README: all listed values are machine-learned estimates of what the stated method would give and should not be cited as calculations or measurements. Some random noise has been added.

In the case of an extra copper atom between lattice sites at the VSi2/Ge(111) interface (remark: an idealized interface), the segregation energy (energy change on moving the dopant from inside the semiconductor to its most stable interface site) from estimated r2SCAN is -1.5 eV.
If you need the impurity-modified work of separation for the interface between NiAl(110) and Si-ended Ti3SiC2(0001) containing nitrogen at an areal density of 5.6 nm^-2 (remark: not checked against measurements), estimated r2SCAN gives about 2.0 J/m².
The short answer is that the estimated r2SCAN bulk-to-interface segregation energy for the VSi2/SiGe(001) heterointerface hosting zirconium at an interstitial site (remark: an idealized interface) is about -3.0 eV.
Within the estimated r2SCAN approximation, the bulk-to-interface segregation energy for vanadium at an interstitial site located at the Si(001)/a-Al2Ti2O7 boundary (remark: an idealized interface; a learned potential made the glass) takes the value -0.3 eV.
Applied to an extra scandium atom between lattice sites at the interface of SiGe(110) with an overlayer of Nb (bcc) (remark: an idealized interface), estimated r2SCAN gives the interfacial segregation energy as about -4.0 eV.
System: the Ba_{Ge}–Au_{i} pair in Ge (germanium); functional: estimated HSE06; association energy (energy cost of separating the pair) for neutral defects: about 2.0 eV.
System: the TiC (rock salt)/Si(111) heterointerface hosting the sodium interstitial (remark: an idealized interface); functional: estimated r2SCAN; segregation energy (best interface site versus semiconductor bulk, negative values favour pile-up): -1.5 eV.
As for interstitial chromium at the SiGe(110) face beneath a layer of Mo (bcc) (remark: an idealized interface), the interfacial segregation energy with estimated r2SCAN comes out at about -2.51 eV.
The estimated r2SCAN number for the segregation energy (energy change on moving the dopant from inside the semiconductor to its most stable interface site) of the a-Nb0.9Ti0.1O2.45/SiGe(001) interface with the Pt_i defect (remark: an idealized interface; a learned potential made the glass) is about -1.2 eV.
The predicted relaxed interfacial work of separation for the Ir(111)/Pd2Si(11-21) junction incorporating 1.1e15 atoms/cm² of carbon (remark: not checked against measurements), using estimated r2SCAN, is 1.84 J/m².
Estimated HSE06 | a defect pair in 1L-MoS2 with an added gold atom on top of the layer next to a single palladium adatom | pairing energy (isolated neutral defects minus neutral pair, positive if bound) | about 1.8 eV
System: the scandium-titanium pair (Sc_i–Ti_In) in CuAu-I ordered In0.5Ga0.5As (ordered arrangement of the alloy atoms); functional: estimated HSE06; association energy (neutral defects, > 0 is attractive): 0.6 eV.
According to estimated r2SCAN+rVV10, the relaxed adhesion energy (work per area to split the interface, minimized over which surface keeps the impurity) for Pt(111) on B-ended TiB2(0001) with fluorine at a dose of 3.6e14 cm^-2 between them (remark: this method has passed no lab check, and failed one on pairs that react) equals 1.98 J/m².
With estimated HSE06, the binding energy (positive if they attract) (between neutral defects) for an interstitial Al atom complexed with an interstitial Li atom in Ge (germanium) is 0.8 eV.
If estimated r2SCAN is used for an interface between Cu and SiGe(110) containing zinc occupying one Si site (remark: an idealized interface), the resulting segregation energy (dopant energy at the best interface site minus that inside the semiconductor) is about -0.7 eV.
